Estimates from a network trained on simulations for materials that may not exist.

an ML model of a dielectric-dependent hybrid+SOC run on junction between β-Al0.75Ga1.25O3 and β-Al1.5In0.5O3, pseudomorphic on β-Al0.5Ga1.5O3(−201) (remark: this method failed a lab check) finished: valence-band offset (β-Al0.75Ga1.25O3 minus β-Al1.5In0.5O3) = -0.11 eV
an ML model of a dielectric-dependent hybrid+SOC run on junction between BiGaO3 and Ba0.5Pb0.5Hf0.25Ti0.75O3, pseudomorphic on Ba0.5Sr0.5TiO3(001) (remark: this method failed a lab check) finished: valence-band offset (BiGaO3 minus Ba0.5Pb0.5Hf0.25Ti0.75O3) = 0.18 eV
an ML model of a dielectric-dependent hybrid+SOC run on BiAl0.75Sc0.25O3/KTaO3 on KNbO3(001) (remark: this method failed a lab check) finished: valence-band offset (BiAl0.75Sc0.25O3 minus KTaO3) = 0.66 eV
an ML model of a dielectric-dependent hybrid+SOC run on junction between LaInO3 and K0.5Ag0.5NbO3, pseudomorphic on KNbO3(001) (remark: this method failed a lab check) finished: valence-band offset (LaInO3 minus K0.5Ag0.5NbO3) = -0.20 eV